Estimates, from a fitted model

For each compound: ML-estimated characteristic Debye temperature [K]; ML-estimated bulk modulus [gigapascals]
triclinic Ge9H11IO3 (P-1, no. 2): 217 15.6
YPd2Cd: 225 104
Mn2Sb0.98Ge0.02: 226 51
ZnTiCo2Sb2: 331 115
Eu5Al2Bi6: 151 37.4
LiBa2B2C: 276 44.0
ZnCd2Sb2: 166 46.2
Sr4Ti3S0.06O9.94: 519 153
YBe13: 1009 115
LaIn2Pd2: 175 84
LaBiSSe0.8Te0.2O: 211 61
BiSbTeS2: 187 40.1
SrAuGe: 218 64
Mo6NRh6: 427 327
Cs2Se: 114 13.8
La5Sn3P: 209 58
Pt4Ru7: 426 296
YV6Sb6: 318 95
Ba3HfTl2Ge2O12: 321 98
MnPtP: 250 136
NbTePr: 207 72
TlGa6Te10: 176 28.5
In3Pt5: 241 160
cubic Al3Sc0.8Ti0.2 (Pm-3m, no. 221): 565 92